Estimates, from a fitted model

# ML-estimated coefficient of linear thermal expansion [ppm/°C]; ML-estimated modulus of compression [GPa]; ML-estimated atomic volume [Å³]; ML-estimated highest zone-center phonon frequency [cm^-1]; ML-estimated formation enthalpy [eV/atom]
Sb2InH6 = 23.4 11.5 17.30 2467 0.17
aluminum tantalum oxide Al3TaO7 = 6.6 187 10.22 976 -3.31
zirconium manganese germanide Zr3Mn4Ge10 = 13.3 121 16.09 286 -0.44
Ge2N2S = 5.5 71 16.04 813 -0.29
Y2Al7Ni12 intermetallic (P-6) = 12.3 138 13.59 373 -0.57
Fe0.4Co1.6C0.204N0.636 = 11.5 211 9.85 794 -0.03
SnS0.26Se0.74 (P6_3mc) = 15.8 33.6 26.3 231 -0.46
Ir0.95Nb0.05 = 6.5 348 14.30 212 -0.06
Mg1.9Fe0.1SiO4 = 8.8 146 10.21 961 -3.14
ZrSi0.8Ge0.2O4 = 4.0 233 10.82 976 -3.40
Ti2Te4H = 18.9 36.0 23.7 800 -0.70
HoMg4B3O10 = 7.4 139 10.10 1353 -3.12
Tm4Ho3As3O18 = 6.8 140 12.83 892 -3.19
MnSrCO5 = 11.3 88 12.01 1419 -2.22
ytterbium tantalum aluminum silicide YbTaAlSi = 9.9 122 18.36 435 -0.57
Mg2RuO4 = 7.8 145 10.72 725 -2.25
Sr4YLu3O10 = 10.0 113 15.40 671 -3.54
AlNaGeO4 = 9.8 57 13.65 912 -2.59
sodium tin oxide Na2Sn2O3 = 19.6 30.4 17.70 635 -1.59
gallium titanium oxide Ga2Ti2O7 (Fd-3m) = 9.9 224 10.04 821 -2.78
Mn2TeO6 = 6.0 166 10.88 782 -1.66
silver dichloride (AgCl2) = 26.1 26.0 23.6 324 -0.47
RhNiSn intermetallic = 12.4 176 14.65 248 -0.37
Co0.59Zn0.41O = 11.6 169 10.09 532 -1.47